Neural-network predictions for materials that may not exist:

When the junction between Al<sub>0.125</sub>Ga<sub>0.875</sub>As<sub>0.5625</sub>Sb<sub>0.4375</sub> and ZnSTe (Te fraction 0.6875) grown on GaSb(001) is calculated with ML-HSE06 + spin-orbit coupling (remark: this method failed a lab check), the band offset VBM(Al<sub>0.125</sub>Ga<sub>0.875</sub>As<sub>0.5625</sub>Sb<sub>0.4375</sub>) − VBM(ZnS<sub>0.3125</sub>Te<sub>0.6875</sub>) is 0.6 eV. When FeAl5(BO3)6 [P2/m] is calculated with ML-r²SCAN, the bulk modulus K is 227 GPa.